Estimates, from a fitted model

# ML-estimated bandgap [eV]
Li1.56In2Cu0.44GeSe6 [Cc, No. 9], 1.85
YZnAgO3, 3.03
SbN, 1.38
Ba3Ga6Sn2Se14, 2.41
K1.85Rb0.15Dy2Ti3O10, 3.37
Nb2Tl3Ag6BSe11, 1.39
Ba1.84Sr0.16WPbO6 [I4/mmm, No. 139], 2.98
Mg0.8Cd0.2O, 4.89
Al6H8O3F2, 5.77
Tl4PbS3 [P4/ncc], 0.83
Gd2CuSnO6, 2.19
La3W(BrO2)3, 3.58
CaMg2P2, 2.15
CePt2F7, 2.71
TbY2H3WO9, 3.96
IrSe1.95O0.05, 0.86
K2N2Se7, 2.18
K2ZnBi2S5, 1.62
K6PS5I [R3c], 3.18
CuAl0.4S2In0.6, 2.09
Pb0.63Sr0.37S, 1.81
NaK2InBr6, 3.40
MgBe0.4Cd1.6P2, 1.48
SmSbO4, 4.13
Mg5S4Se0.8O0.2, 4.71
Al1.88Ga0.12S3, 3.74
Rb0.75Cs0.25YS2, 3.90
Tl6Hg(TeO5)2, 2.36
Zn0.05Ba0.95AsS3 [P21/c, No. 14], 2.67
EuCdGe0.2Si0.8Se4, 2.35
In2Se2.47Te0.53, 1.50
NBr, 3.26